{"compound": "Bi2Ti2O7", "space_group": "C2/m", "system": "interstitial O, in the growth that favours it most", "method": "ML-r²SCAN with HSE06 band edges", "remark": "further charges may be stable", "formation energy with the Fermi level at midgap [eV]": 0.45}
{"compound": "Ru2Ni", "space_group": "#129", "method": "ML-r2SCAN meta-GGA", "formation energy per atom [eV per atom]": 0.13}
{"compound": "Ru3CoSc4", "space_group": "#139", "method": "ML-r2SCAN meta-GGA", "incompressibility [GPa]": 136}
{"compound": "ScP", "space_group": "#62", "method": "ML-HSE06+D3", "predicted Eg [eV]": 0.00}
{"compound": "P0.48Sr0.39Al0.13O1.78 glass", "method": "ML-r²SCAN with HSE06's shift", "remark": "a learned potential made the glass; this method failed a lab check", "predicted E_Tauc [eV]": 6.74}
{"compound": "Ni2Mg2Sc3", "space_group": "#65", "method": "ML-r2SCAN meta-GGA", "unscreened plasma frequency [eV]": 3.56}
{"compound": "ZnAu2Ag5", "space_group": "#55", "method": "ML-r2SCAN meta-GGA", "unscreened plasma frequency [eV]": 7.39}
{"compound": "BiAcO3", "space_group": "#62", "system": "(121) surface plane", "method": "ML-r2SCAN meta-GGA", "IP [eV]": 4.88}
{"compound": "amorphous Si62Al22Ti10Ta6 oxide", "method": "an ML model of a learned potential", "volumetric mass density [g/cm^3]": 2.65}
{"compound": "germanium yttrium oxynitride glass (Ge0.92Y0.08O1.627N0.222)", "method": "ML-HSE06 hybrid DFT", "remark": "a learned potential made the glass", "predicted bandgap with tail states [eV]": 3.91}
{"compound": "NiGe/4H-SiC(0001) interface", "method": "ML-r2SCAN meta-GGA", "γ_int [J/m^2]": 1.70}
{"compound": "Hf3O3N2", "space_group": "#63", "system": "(010) surface plane", "method": "ML-r2SCAN meta-GGA", "γ_surf [J/m^2]": 1.31}
{"compound": "Ga2NaTlBr8", "space_group": "#148", "method": "ML-r²SCAN+rVV10", "effective mass of electrons [m0]": 0.61}
{"compound": "amorphous Hf49Si27Al24 oxide", "method": "ML-r²SCAN+rVV10", "remark": "a learned potential made the glass", "formation energy E_f [eV per atom]": -3.38}
{"compound": "BiBO3", "space_group": "C2/c", "system": "(20-1) surface", "method": "ML-r2SCAN meta-GGA", "γ_surf [J/m^2]": 0.48}
{"compound": "Ba3Zr3Ge2Se12", "space_group": "I4/m", "system": "Zr on Ge's site, in the growth that favours it most", "method": "ML-r²SCAN+rVV10 with HSE06 band edges", "remark": "further charges may be stable", "formation energy with the Fermi level at midgap [eV]": 0.62}